Approximate values from a learned model for materials that may not exist

| Formula | Space group | Functional | Remark | Result |
|---|---|---|---|---|
| amorphous Ni56B28Ta16 | - | ML-r²SCAN | a learned potential made the glass | CN_avg 11.6 |
| BaNiZn3 | Cmcm | ML-r²SCAN | - | ratio of absorption cross-section to particle volume for a small sphere suspended in water at wavelengths of 400 to 700 nm 19.3 μm²/μm³ |